Estimated by a model fitted to DFT

We ran estimated HSE06 on the C_Ga-Cl_i pair in zinc-blende GaP [F-43m] and found that its binding energy (positive if they attract) (C_Ga(+1) + Cl_i(+1) → C_Ga–Cl_i(+2)) is 0.62 eV.
We ran ML-estimated HSE06 on a sodium atom occupying a germanium site next to a Cu_i interstitial in hexagonal GeO2 (remark: shallow levels aren't counted) and found that its ε(0/-1) above the valence band maximum is 2.54 eV.
When Re substituting for Ti next to an interstitial F atom in rutile TiO2 is calculated with ML-predicted HSE06 (remark: shallow levels aren't counted), the energy of the +4/+3 transition above the valence band top is 0.35 eV.
We ran ML-predicted HSE06 on one P atom in place of a host O atom directly beside Be at a site normally held by Ga in monoclinic Ga2O3 (remark: shallow levels aren't counted) and found that its CBM-referenced depth of ε(+2/0) is 1.68 eV.
We ran ML-HSE06 on a nearest-neighbor pair of Na in place of one Mg atom and a Ba atom occupying a Mg site in periclase (MgO) (remark: shallow levels aren't counted) and found that its position of the +1/0 level above the VBM is 0.44 eV.
When the Re_Al-Cu_i complex in cubic AlAs is calculated with ML-HSE06 (remark: shallow levels aren't counted), the transition level above valence band (+2/+1) is 0.57 eV.
We ran ML-HSE06 on Cl on N's site next to interstitial H in wurtzite AlN and found that its binding energy of the pair in charge state -1 is 0.52 eV.
We ran surrogate HSE06 on Cl migration by the interstitial mechanism in SiC [P63mc] (4H, charge +3) and found that its migration barrier is 2.3 eV.
We ran estimated HSE06 on N on O's site next to interstitial K in crystalline InGaZnO4, with Ga and Zn ordered in rows (remark: shallow levels aren't counted) and found that its +5/+1 charge-state transition energy above the VBM is 0.69 eV.
When Mo_i, q = +2 in bulk 2H-WSe2 is calculated with surrogate r2SCAN, the migration barrier is 1.41 eV.
When the N_F-V_F pair carrying total charge -1 in fluorite CaF2 is calculated with ML-predicted r2SCAN, the migration barrier is 1.32 eV.
We ran ML-estimated HSE06 on the nearest-neighbour pair of Mo substituting for Hf and Y substituting for Hf in polar orthorhombic HfO2 (remark: shallow levels aren't counted) and found that its location of ε(-2/-3) above the valence band edge is 5.32 eV.
We ran estimated HSE06 on the Al_C-Sr_C complex in diamond (remark: shallow levels aren't counted) and found that its ε(0/-1) above the valence band maximum is 2.06 eV.
We ran estimated HSE06 on the V_Ge defect paired with the Li_i defect at nearest-neighbour distance in zinc-blende SiGe (an ordered alloy) and found that its binding energy for E_F pinned at the valence band's top is 0.61 eV.
When carbon hopping via vacancies in GaAs [F-43m] (zinc-blende, on As's site, paired with a vacancy of As, charge +2) is calculated with ML-HSE06, the hopping barrier for long-range diffusion is 2.33 eV.
When the +1 state of mobile interstitial Ga in Cu2O (cuprite) is calculated with ML-estimated HSE06, the energy barrier for diffusion (excluding formation) is 0.56 eV.
When a complex of C substituting for Zr and F substituting for O at nearest-neighbour separation in HfZrO4 [Pc] (an ordered alloy) is calculated with ML-estimated HSE06 (remark: shallow levels aren't counted), the ε(+2/+1) above the valence band maximum is 0.85 eV.
We ran estimated r2SCAN on P hopping via vacancies in ZnO [P63mc] (wurtzite, on O's site, paired with a vacancy of O, charge -1) and found that its migration barrier is 2.85 eV.
We ran ML-HSE06 on a nearest-neighbor pair of W on the Si site and Ti in place of one Si atom in orthorhombic Si2N2O and found that its pair binding energy for a Fermi level at mid-gap is 0.39 eV.
We ran estimated HSE06 on Zn at a site normally held by Ge next to an extra Cr atom between lattice sites in germanium (remark: shallow levels aren't counted) and found that its E(0/-1) − E_VBM is 0.72 eV.
When W on the Hf sublattice as a nearest neighbour of the Y-on-Si substitution in HfSiO4 [I41/amd] is calculated with ML-HSE06 (remark: shallow levels aren't counted), the position of the -4/-5 level above the VBM is 7.24 eV.
We ran estimated HSE06 on interstitial F next to interstitial Li in zinc-blende InP and found that its binding energy (positive if they attract) (between neutral defects) is 1.68 eV.
We ran ML-HSE06 on a F atom at an interstitial site next to interstitial N in low quartz (SiO2) (remark: shallow levels aren't counted) and found that its transition level below conduction band (+1/0) is 5.82 eV.
We ran ML-estimated HSE06 on Ca on Ga's site next to interstitial Li in CuAu-I ordered InGaAs2 [P-4m2] (an ordered alloy) and found that its equilibrium binding energy at the valence band's top is 0.43 eV.
When an In_B substitution next to strontium in place of one boron atom in hexagonal BN is calculated with ML-predicted HSE06, the binding energy of the neutral pair is 1.08 eV.
We ran estimated HSE06 on a pair made of the vanadium interstitial and the Ni interstitial in Si and found that its binding energy Eb for neutral defects (positive = bound) is 0.42 eV.
We ran ML-predicted HSE06 on In on Sn's site next to P on Sn's site in α-SnO and found that its binding energy for all-neutral constituents is 0.95 eV.
When As on the O sublattice paired with a vacancy left by a missing O atom at nearest-neighbour distance in fluorite CeO2 is calculated with ML-predicted HSE06, the binding energy of the +5 complex is 0.16 eV.
When Hf migration by the interstitial mechanism in ZnTe [F-43m] (zinc-blende, charge 0) is calculated with ML-HSE06, the migration energy is 1.42 eV.
When C at a Sb site next to Mg on the Ga site in zinc-blende GaSb [F-43m] is calculated with ML-estimated HSE06, the binding energy (positive if they attract) (between neutral defects) is 0.21 eV.
We ran estimated HSE06 on beryllium in place of one zirconium atom paired with niobium substituting for zirconium in monoclinic ZrO2 and found that its binding energy with pair and constituents neutral is 2.77 eV.
When interstitial F atoms carrying total charge +1 in MoS2 [P63/mmc] (bulk 2H) is calculated with estimated r2SCAN, the energy barrier for diffusion (excluding formation) is 1.34 eV.